ML-r2SCAN gives Ga14MoIr7Pt2 in I4/mcm a D(E$_{F}$) of 0.315 per eV per atom.
ML-r2SCAN gives Ta2W4Al3C3 in C2/c a D(E$_{F}$) of 0.423 per eV per atom.
ML-r2SCAN gives La2YAs2 in P4/mbm a D(E$_{F}$) of 0.79 per eV per atom.
ML-r2SCAN predicts that Zn$_{5}$GaCuIrRh$_{4}$ in P2$_{1}$/c, No. 14 has a D(E$_{F}$) of 0.260 per eV per atom.
ML-r2SCAN predicts that LaSc2Pd in I-4m2 has a D(E$_{F}$) of 0.97 per eV per atom.
ML-r2SCAN predicts that Mn2Pd4Cu3 in C2/m has a D(E$_{F}$) of 0.283 per eV per atom.
ML-r2SCAN predicts that YNbGa in Pnma, No. 62 has a D(E$_{F}$) of 0.524 per eV per atom.
ML-r2SCAN gives Ag$_{6}$SnY$_{5}$ in C2/m, No. 12 a D(E$_{F}$) of 0.538 per eV per atom.
ML-r2SCAN gives Ca3Pd2Fe in Cmmm a D(E$_{F}$) of 0.478 per eV per atom.
ML-r2SCAN gives ErZrCo$_{2}$Mn$_{4}$ in Cmcm, No. 63 a D(E$_{F}$) of 0.634 per eV per atom.
ML-r2SCAN gives Mo2Zn9Al3 in P-3m1 a D(E$_{F}$) of 0.251 per eV per atom.
ML-r2SCAN predicts that Hf3Zr3Ge2 in Pm-3n has a D(E$_{F}$) of 1.06 per eV per atom.
ML-r2SCAN gives Sr6Ti4Al6Fe6Rh3 in Fdd2 a D(E$_{F}$) of 0.564 per eV per atom.
ML-r2SCAN predicts that Sc2AuGe in P21/m has a D(E$_{F}$) of 0.640 per eV per atom.
ML-r2SCAN predicts that TbYbS3 in Cmcm has a D(E$_{F}$) of 0.157 per eV per atom.
ML-r2SCAN gives Ca$_{2}$GaCu$_{4}$PIr$_{4}$ in Pm, No. 6 a D(E$_{F}$) of 0.457 per eV per atom.
ML-r2SCAN predicts that In$_{6}$Cu$_{6}$Bi$_{3}$Sb in P4/mbm, No. 127 has a D(E$_{F}$) of 0.366 per eV per atom.
ML-r2SCAN predicts that Zn$_{2}$Au$_{9}$Sn in P2/m, No. 10 has a D(E$_{F}$) of 0.288 per eV per atom.
ML-r2SCAN predicts that Ir$_{8}$PdZnB$_{6}$ in Pmmm, No. 47 has a D(E$_{F}$) of 0.348 per eV per atom.
ML-r²SCAN+rVV10 predicts that AgIn2Te in Cmc21 has a D(E$_{F}$) of 0.206 per eV per atom.
ML-r2SCAN gives AuZnIn$_{4}$ in P4/mmm, No. 123 a D(E$_{F}$) of 0.324 per eV per atom.
ML-r2SCAN predicts that Mn$_{3}$Al$_{16}$Ni$_{16}$ in P$\bar{4}$, No. 81 has a D(E$_{F}$) of 0.392 per eV per atom.
ML-r2SCAN predicts that Ta$_{3}$Fe$_{2}$Pt$_{3}$ in Immm, No. 71 has a D(E$_{F}$) of 0.628 per eV per atom.
ML-r2SCAN predicts that Ba$_{2}$FeSn$_{3}$S in P4/nmm, No. 129 has a D(E$_{F}$) of 0.347 per eV per atom.